# Output of a DFT surrogate for possibly hypothetical materials (not simulated directly)

At the ML-r2SCAN+rVV10 with HSE06 band edges level, a ZrS2(0001)/Na2S(110) heterostructure shows a valence offset (film less substrate) of -0.6 eV.
At the ML-r2SCAN+rVV10 level, amorphous Si79Ti16Zn5 oxide (remark: a learned potential made the glass) shows a Young's modulus of 62 GPa.